# Predictions of a model fitted to DFT for real and hypothetical materials

When an amorphous SiO2/HfO2 gate stack with 75% Dy–25% Pm oxide dipole layer is calculated with ML-DFT-r2SCAN (remark: a learned potential made the glass; this method failed a lab check; the HfO2 is largely crystalline), the threshold shift is -0.43 V.
When a film of cubic MgSe2(110) on antiperovskite Sr3BiN(110) is calculated with ML-r²SCAN+rVV10 with HSE06 band edges, the valence offset (film less substrate) is -1.9 eV.
When Nd on As's site in In5As3Se3 (space group P31m) is calculated with ML-DD-RSH-CAM (remark: further charges may be stable; 4f levels left out), the transition level above valence band (+1/0) is 0.6 eV.
When amorphous As24Te62Se14 is calculated with ML-DFT-HSE06 (remark: a learned potential made the glass), the estimated gap without tail states is 1.3 eV.
When Zr0.91Ba0.09O0.9N0.68 glass is calculated with ML-r²SCAN with HSE06's shift (remark: a learned potential made the glass; this method failed a lab check), the estimated Tauc gap is 3.1 eV.
We ran ML-r²SCAN+rVV10 on amorphous Zr66Co34 oxide (remark: a learned potential made the glass) and found that its Young's modulus is 129 GPa.
We ran ML-DFT-r2SCAN on Rb4Np2B4O15 (space group P63/mmc) and found that its hole mass is 6 m_e.
We ran ML-HSE06 on a learned potential's paths on interstitial zirconium (Zr_i) diffusion in ordered Zr0.25Ti0.75O2 (space group #65) (ion charge: 2, path: the easiest) and found that its migration barrier is 1.5 eV.